Estimated by a model fitted to DFT

We ran ML-estimated r2SCAN+rVV10 on orthorhombic Sb2S3 (100)/monoclinic BaBiO3 (111) and found that its separation work is 0.56 J/m^2.
When hexagonal YB2 (11-20)/orthorhombic Ca2SnO4 (101) is calculated with ML-estimated r2SCAN+rVV10 (remark: this method failed a lab check: work of separation), the separation work is 1.78 J/m^2.
When hexagonal YGa2 (10-11)/rhombohedral Ge4As2Te7 (0001) is calculated with ML-estimated r2SCAN+rVV10 (remark: this method failed a lab check: work of separation), the separation work is 0.79 J/m^2.
When Ni (111) on top of MgWO4 (−111) is calculated with ML-estimated r2SCAN+rVV10 (remark: this method failed a lab check: a work of adhesion's change between two substrates), the ideal work of separation (W_sep) is 1.1 J/m^2.